* tetragonal Ba2ScO3Cl (space group P4/nmm): ML-DFT-r2SCAN total infrared intensity 5084 km/mol
* rhombohedral NiPtO3 (space group R3c): ML-DFT-r2SCAN total infrared intensity 2056 km/mol
* triclinic V2P4H9O18 (space group P-1): ML-r2SCAN+U and HSE06 total infrared intensity 44661 km/mol
* orthorhombic Cs3ReO5 (space group Cmcm): ML-DFT-r2SCAN total infrared intensity 4578 km/mol